To the reader: each result here is what a machine-learned model estimates the named functional would give, not a calculation or measurement. Some random noise has been added.

[surrogate r2SCAN meta-GGA] The work of separation (relaxed, with the impurity staying on whichever surface gives the lower energy) for W(110) on NbB(010) with H at 12.0 atoms per nm² between them (remark: not checked against measurements) is 3.5 J/m^2.
Next is the Mo/Si(001) interface with an extra Al atom between lattice sites (remark: an idealized interface), where surrogate r2SCAN meta-GGA puts the best-site segregation energy (interface minus semiconductor interior) at -1.8 eV.
Property: complex binding energy (neutral pair from neutral constituents, > 0 is attractive); system: F_O-Cu_i in sinoite (disilicon dinitride oxide); surrogate HSE06 hybrid DFT value: 0.4 eV.
Surrogate r2SCAN meta-GGA predicts the segregation energy for the Ca/Si(111) heterointerface hosting the Cr interstitial (remark: an idealized interface) to be about -0.92 eV.
The predicted binding energy Eb (neutral pair from neutral constituents, positive means attraction) for the Pd_i–Ni_In complex in bixbyite In2O3 (Ia-3, No. 206), using surrogate HSE06 hybrid DFT, is 0.88 eV.
We report the surrogate HSE06 hybrid DFT pair binding energy (neutral pair from neutral constituents, > 0 is attractive) for S at an interstitial site paired with S at an interstitial site (S_i–S_i) in fluorite CaF2 as 2.9 eV.
For the Cd(0001)/MoSi<sub>2</sub>(110) boundary decorated with 1/4 ML of O (remark: not checked against measurements), the surrogate r2SCAN meta-GGA film-substrate work of separation (including relaxation, with the impurity remaining on the surface where it is more stable) is 0.8 J/m^2.
The association energy for neutral defects (isolated defects minus complex) obtained with surrogate HSE06 hybrid DFT for a Re–N defect pair (Re_Al–N_i) in rhombohedral perovskite lanthanum aluminate is about 1.9 eV.
The surrogate r2SCAN meta-GGA data give the film-substrate work of separation (including relaxation, with the impurity remaining on the surface where it is more stable) for the interface between Y(0001) and YF<sub>3</sub>(010) containing 8.1 atoms of B per square nanometre (remark: not checked against measurements) as 0.7 J/m^2.
Question: For the Li_i defect at the SrSi/Ge(001) interface (remark: an idealized interface), what is the segregation energy (negative when the best interface site is more stable than a site inside the semiconductor) in surrogate r2SCAN meta-GGA? Answer: -0.34 eV.
Applied to the Ta(110)-on-N-terminated Ta<sub>2</sub>N(-12-11) interface carrying O at 8.8 atoms per nm² (remark: not checked against measurements), surrogate r2SCAN meta-GGA gives the relaxed separation work as about 1.97 J/m^2.
With the surrogate r2SCAN meta-GGA functional, the interfacial segregation energy for substitutional B on the Si site located at the SiGe(110)/Hf<sub>2</sub>Au boundary (remark: an idealized interface) works out to about -1.8 eV.
Within surrogate r²SCAN+rVV10, the work of separation (relaxed, with the impurity staying on whichever surface gives the lower energy) for Sr(001) on YSi(010) with an amount of F equivalent to 0.44 ML where the two meet (remark: this method has passed no lab check, and failed one on pairs that react) comes to 1.2 J/m^2.
For the binding energy (neutral pair from neutral constituents, > 0 is attractive) for the (Zr(i) + H(Ge)) complex in diamond-cubic Ge (Fd-3m), the surrogate HSE06 hybrid DFT value is 2.77 eV.
Checked the surrogate HSE06 hybrid DFT pairing energy (neutral pair from neutral constituents, energy cost of separating the pair) for barium on the silicon site complexed with fluorine on the oxygen site in alpha-quartz O2Si (P3221, no. 154) and got about 7.4 eV.
The predicted dopant segregation energy for Hf at an interstitial site at the interface that Si(110) forms with CoSi (remark: an idealized interface), using surrogate r2SCAN meta-GGA, is -3.29 eV.
For the pair binding energy (positive means attraction) for neutral defects for a sulfur–vacancy defect pair (S(O)–V(O)) in cuprite dicopper oxide, the surrogate HSE06 hybrid DFT value is -0.04 eV.
The relaxed interfacial work of separation that surrogate r2SCAN meta-GGA assigns to B-terminated ZrB<sub>2</sub>(0001) covered first with an amount of Mg equivalent to 3/4 ML and then with Cd(0001) (remark: not checked against measurements) is 1.2 J/m^2.
